{"formula": "niobium monoboride/F-terminated diamond(110) contact", "xc": "ML-r2SCAN with HSE06 band edges", "remark": "this method failed a lab check", "n-type barrier height [eV]": 1.11}
{"formula": "Lu3Si5/CdZnTe2(110) contact", "xc": "ML-r2SCAN with HSE06 band edges", "remark": "this method failed a lab check", "n-type barrier height [eV]": 0.47}